# Approximate values from a learned model for possibly hypothetical materials (not first-principles results)

amorphous Zr51La34Hf15 oxide / ML-r2SCAN+rVV10 (remark: a learned potential made the glass) / ⟨CN_cation⟩ 6.6
Tb2Rh2Ge (space group C2/c) / ML-r2SCAN / average interband dielectric loss factor ε″ over the 800–2500 nm band 35
Mg3Zr8Al12Zn (space group Cm) / ML-r2SCAN / maximum plasma energy ħω_p 2.9 eV
V2Al6Mo (space group P-3m1) / ML-r2SCAN / ωp,min 1.9 eV
Sr3YbBiO6 (space group R-3c), at 300 K / ML-r2SCAN / ρc_v 2.3 MJ/(m³ K)
TiHf5N6 (space group C2/m) / ML-r2SCAN / −ε1/ε2 at 633 nm 5.2
Ba3GdTiSe6 (space group Pm) / ML-r2SCAN+rVV10 shifted to the HSE06 gap / α_dir(589 nm) 2 per μm
Cs4O3 (space group P-43m) / ML-r2SCAN+rVV10 shifted to the HSE06 gap / direct absorption onset at α = 10 μm⁻¹ 3.5 eV
Ag3TaSe3S (space group R3m) / ML-r2SCAN / second-order elastic constant C11 38 GPa
YCuP2 (space group P4/nmm) / ML-r2SCAN / width of the hyperbolic frequency range 1.08 eV
C10H24Cl4CuN4S2 (space group P-1) / ML-r2SCAN+rVV10 / predicted lowest direct bandgap 1.3 eV
CaNiIrY (space group F-43m) / ML-r2SCAN / second-order elastic constant C44 40 GPa
YMoN3 (space group Pm) / ML-r2SCAN / zone-center wavenumber νLO of the highest longitudinal mode 952 cm⁻¹
Al6WO12 (space group R-3) / ML-r2SCAN shifted to the HSE06 gap / Abbe value 32
C5H4GaNS (space group C2/c) / ML-r2SCAN+rVV10 shifted to the HSE06 gap / double refraction for 589 nm light 0.4
HfSe2 (space group P63/mmc), interstitial H / ML-HSE06 (remark: further charges may be stable) / donor level (+/0) below Ec 0.0 eV